Formula	Symmetry	System	Method	Remark	Result
ZnYAsSe	Pnma	-	ML-r2SCAN meta-GGA	-	ε(0) 18.1
CaPdCuAs₂	I4̄m2	(101) slab	ML-r2SCAN meta-GGA	-	E_vac − E_F 3.66 eV
V₃Rh/GaAs (001)	-	-	ML-r2SCAN meta-GGA	-	interface energy E_int 0.96 J m⁻²
amorphous Ge29Si14Se57	-	-	ML-r2SCAN+D3	a learned potential made the glass	predicted electronic gap not counting tail states 1.80 eV
Li₄SeO₅	C2/c	-	ML-r2SCAN meta-GGA	-	hole effective mass m_h* 4.4 mₑ
PbGe(BO₃)₂	P2₁	-	ML-r2SCAN meta-GGA	-	rigidity modulus 45.8 GPa
MnGa2AsTe2	I-4m2	-	ML-r2SCAN+rVV10	-	hole effective mass m_h* 0.61 mₑ
SnAu₂Se₄	C2/m	-	ML-r2SCAN+rVV10	-	predicted bandgap energy 0.00 eV
Al₄Te₃S	P6₃mc	V_Al center	ML-r2SCAN+rVV10 with HSE06 band edges	further charges may be stable	acceptor ionization energy (1-/0) 0.26 eV
GdInTeO₆	P321	(101̄0) slab, from the bulk band edges	ML-r2SCAN meta-GGA	-	E_vac − E_VBM 7.30 eV
orthorhombic BiNbO₄ (010)/cubic Cu₃NbS₄ (110) interface	-	-	ML-r2SCAN+rVV10	this method failed a lab check	ideal work of separation (W_sep) 0.78 J m⁻²
Ti₅Si₄	P4₁2₁2	-	ML-r2SCAN, quasi-harmonic to first order	-	r2SCAN-calculated average linear thermal expansivity at T = 300 K 8.1 10⁻⁶/K